Learned estimates of DFT results (not first-principles results):

Compound	Symmetry	Method	Work function [eV]
(130) AuGe surface	#63	ML-DFT-r2SCAN	4.6